Approximate values from a learned model for materials that may not exist (not calculations):

ML-r2SCAN meta-GGA gives the (110) surface of PbAl7 in P-43m a workfunction of 4.09 eV.

ML-r2SCAN meta-GGA predicts that the (013) surface of Zr2Si4Pd7Pt7 in Pm has a workfunction of 4.82 eV.

ML-r2SCAN meta-GGA gives tetragonal V4MoCr(103) in P4/mmm a workfunction of 4.54 eV.

ML-RPBE predicts that hexagonal In7B3(10-10) in P63mc has a workfunction of 3.75 eV.